WGa2Ru5 in I4/mmm was studied in ML-r²SCAN, where its E_coh per atom equals 5.8 eV per atom.

Within ML-r²SCAN, the Ca-Nb-In-Rh compound Ca6Nb2In3Rh5 in #123 is found to have an ε″ (interband, 2 eV) of 17.